Surrogate-model predictions

- P4/mmm CoPt(100) on I-43d Th3Sb4(110): ML-r²SCAN+rVV10 (remark: this method failed a lab check: work of separation) work of separation 3.2 J/m²
- KNbO₃(100) on SrTiO₃(110): ML-r²SCAN+rVV10 work of separation 0.82 J/m²
- CoSi(110) on RbTmO₂(0001): ML-r²SCAN+rVV10 (remark: this method failed a lab check: work of separation) work of separation 0.51 J/m²
- Ti₅Te₄(110) on Mn₂Au(001): ML-r²SCAN+rVV10 work of separation 1.56 J/m²
- CaTi₂O₄(021) on YVO₄(100): ML-r²SCAN+rVV10 (remark: this method failed a lab check: work of separation) work of separation 2.19 J/m²
- Rb₂Se₃(110) on CaF₂(111): ML-r²SCAN+rVV10 work of separation 0.3 J/m²
- Zr₃Te(110) on KZnF₃(110): ML-r²SCAN+rVV10 (remark: this method failed a lab check: work of separation) work of separation 2.15 J/m²
- In(001) on FeNi₃(100): ML-r²SCAN+rVV10 work of separation 2.72 J/m²